Surrogate-model predictions

Within ML-predicted r²SCAN, Re migration by the vacancy mechanism in SiC in P63mc (4H, on C's site, paired with a vacancy of C, charge -1) is found to have a migration barrier of 4.05 eV.
Within ML-estimated HSE06, Br migration by the interstitial mechanism in YF3 in Pnma (orthorhombic, charge +1) is found to have a migration barrier of 0.95 eV.
Within ML-estimated r²SCAN, diffusion of interstitial Be in cuprite cuprous oxide (charge state +2) is found to have a migration barrier of 0.58 eV.
Within estimated HSE06, diffusion of interstitial N in θ-alumina (charge state +1) is found to have a migration barrier of 1.78 eV.
Within surrogate r²SCAN, Mn migration by the interstitial mechanism in HfSiO4 in I41/amd (zircon-type, charge +4) is found to have a migration barrier of 0.79 eV.
Within ML-estimated r²SCAN, diffusion of interstitial B in bixbyite yttrium oxide (charge state +1) is found to have a migration barrier of 1.55 eV.
Within surrogate r²SCAN, vacancy-mediated Mo diffusion on the Zr sublattice in monoclinic zirconia (charge state -2) is found to have a migration barrier of 3.09 eV.
F migration by the vacancy mechanism in NiSi2 in Fm-3m (fluorite-type, on Ni's site, paired with a vacancy of Ni) was studied in estimated r²SCAN, where its migration barrier equals 2.63 eV.
Diffusion of interstitial S in bixbyite scandium oxide (charge state 0) was studied in estimated r²SCAN, where its migration barrier equals 1.22 eV.
Within estimated r²SCAN, diffusion of interstitial Ru in anatase titanium dioxide (charge state +1) is found to have a migration barrier of 1.29 eV.
Vacancy-mediated I diffusion on the O sublattice in garnet YAG (charge state +1) was studied in ML-estimated r²SCAN, where its migration barrier equals 3.68 eV.
Within surrogate r²SCAN, vacancy-mediated Fe diffusion on the Zn sublattice in zinc blende ZnSe (charge state -3) is found to have a migration barrier of 1.29 eV.